Estimated by a model fitted to DFT

{"formula": "cubic SiGe(110) on a tetragonal tin dioxide (110) substrate", "xc": "surrogate r2SCAN+rVV10", "work of separation per unit area [J/m2]": 2.23}
{"formula": "tetragonal dimolybdenum nitride (101) on a 413 MAX phase AlTi4N3(0001) substrate", "xc": "surrogate r2SCAN+rVV10", "work of separation per unit area [J/m2]": 4.66}